{"compound": "phosphorene monolayer in contact with graphite", "method": "ML-r2SCAN+rVV10", "unrelaxed work of separation [J/m²]": 0.34}
{"compound": "tetragonal BeCdSi2As4", "space_group": "I-4, tetragonal", "system": "Co(Si) center", "method": "an ML model of the study of a defect (r2SCAN, against HSE06's band edges)", "remark": "further charges may be stable", "defect's formation energy in mid-gap, under the growth that favours it [eV]": 1.64}
{"compound": "junction between BaTiO3 and BaxPb1−xTiO3 (x = 0.5) on LaScO3(001)", "method": "an ML model of a dielectric-dependent hybrid + SOC", "remark": "this method failed a lab check", "electron barrier from the first layer into the second [eV]": -0.06}
{"compound": "K/GaN(000-1)", "method": "ML-r2SCAN meta-GGA", "interface energy [J/m²]": 1.70}
{"compound": "ZrGe/diamond(111)", "method": "ML-r2SCAN meta-GGA", "interface energy [J/m²]": 2.92}
{"compound": "orthorhombic Cr5Sn", "space_group": "Cmmm, orthorhombic", "system": "neutral V(Sn) center, Sn-rich", "method": "ML-r2SCAN meta-GGA", "formation energy [eV]": 2.37}
{"compound": "rhombohedral LaMgFe4Ga2", "space_group": "R-3m, rhombohedral", "method": "ML-r2SCAN meta-GGA", "predicted band gap [eV]": 0.00}
{"compound": "interface between a-SiO1.45N0.36 and WSe2 monolayer", "method": "ML-r2SCAN with hybrid band edges", "remark": "a learned potential made the glass; this method failed a lab check", "electron barrier [eV]": 2.05}
{"compound": "non-crystalline IGZO (In:Ga:Zn = 63:25:12)", "method": "ML-r2SCAN+rVV10", "remark": "a learned potential made the glass", "Young's modulus [GPa]": 108}
{"compound": "hexagonal TlHf3N2", "space_group": "P6_3/mmc, hexagonal", "system": "neutral V(N) center, N-rich", "method": "ML-r2SCAN meta-GGA", "formation energy [eV]": 3.64}
{"compound": "TiO(SO4)", "space_group": "P-1", "method": "ML-r2SCAN meta-GGA", "hole mass [m_e]": 4.1}
{"compound": "a-Fe-B-Ti-P (9 at.% B, 9 at.% Ti and 3 at.% P, balance Fe)", "method": "ML-r2SCAN meta-GGA", "remark": "a learned potential made the glass", "density [g/cm³]": 7.12}
{"compound": "cubic Zn2TeCl3(2 1 0) slab", "space_group": "Pa-3, cubic", "method": "ML-r2SCAN+rVV10", "surface energy [J/m2]": 0.28}
{"compound": "Sn(100) on LaOCl(001) (matlockite structure)", "method": "ML-r2SCAN+rVV10", "remark": "this method failed a lab check", "work of separation [J/m²]": 0.28}
{"compound": "non-crystalline tellurium silicon gallium phosphorus oxide (Te0.38Si0.33Ga0.19P0.1O1.955)", "method": "ML-r2SCAN with HSE06's shift", "remark": "a learned potential made the glass; this method failed a lab check", "predicted Tauc gap [eV]": 4.03}
{"compound": "Mg3In4Ga34", "space_group": "Cm", "method": "ML-r2SCAN meta-GGA", "formation energy [eV/atom]": 0.04}
{"compound": "Pu2SiGeO7", "space_group": "C2/m", "method": "ML-r2SCAN meta-GGA", "mean lattice thermal conductivity with one isotope of each element at 300 K by the Boltzmann equation in r2SCAN [W/(m K)]": 3.3}
{"compound": "CaV2O5", "space_group": "Pmmn", "method": "ML-PBEsol+U", "static dielectric constant": 9.5}
{"compound": "cubic Ca15Zn3Ga2Pt15", "space_group": "F-43m, cubic", "method": "ML-HSEsol", "formation energy [eV/atom]": -0.86}
{"compound": "amorphous Ge33As4S63", "method": "an ML model of a learned potential", "density [g/cm³]": 2.74}
{"compound": "K5Co8S10", "space_group": "P1", "method": "ML-r2SCAN+rVV10", "bulk modulus [GPa]": 36.2}
{"compound": "MgS2O5", "space_group": "Pbcn", "method": "ML-r2SCAN meta-GGA", "mean linear thermal expansion at 300 K [ppm/K]": 11.8}
{"compound": "hexagonal Ge2Nb9S6", "space_group": "P-62m, hexagonal", "method": "ML-r2SCAN meta-GGA", "shear modulus [GPa]": 51}
{"compound": "KBeZnGe3Sb5", "space_group": "P41", "method": "ML-r2SCAN meta-GGA", "static dielectric constant": 17.8}